Machine-learning estimates, not calculations

When the Nb_Hf-Cr_i pair in monoclinic HfO2 is calculated with estimated HSE06, the binding energy for Nb_Hf(+1) + Cr_i(+1) → Nb_Hf–Cr_i(+2) is -0.06 eV.
When Y_C bound to a nearest-neighbour C vacancy, q = +3 in 4H-SiC is calculated with ML-predicted r2SCAN, the activation energy for migration is 5.09 eV.
We ran ML-predicted HSE06 on the 1NN complex of the F interstitial with Se occupying one O site in α-quartz SiO2 and found that its binding energy of the +1 complex is 3.22 eV.
We ran surrogate HSE06 on the +3 state of mobile interstitial Mo in Al2O3 (C2/m) (θ-phase) and found that its long-range migration barrier is 1.65 eV.
When C on N's site next to Mo on Al's site in wurtzite AlN is calculated with surrogate HSE06, the E_B (neutral) is 3.17 eV.
We ran ML-estimated r2SCAN on Sn(i) [0] in tetragonal ZrO2 and found that its migration enthalpy is 1.17 eV.
We ran ML-HSE06 on Sn substituting for Mo paired with Ta in place of one Mo atom in 2H-MoS2 (P63/mmc) and found that its energy gain upon Sn_Mo(0) + Ta_Mo(-1) → Sn_Mo–Ta_Mo(-1) is -0.07 eV.
We ran surrogate HSE06 on substitutional Y on the Ge site with a single Cr interstitial as its nearest neighbour in quartz-type GeO2 and found that its E_B (neutral) is 3.83 eV.